Predictions of a model fitted to DFT for possibly hypothetical materials.

Compound; Space group; Functional; Result
Ba in an hcp Co matrix (T = 550 K); -; ML-r²SCAN; GB segregation free energy -2.07 eV
BaSrIn2Se5 (010) surface; Pca21, orthorhombic; ML-r2SCAN+rVV10; ionization potential 5.87 eV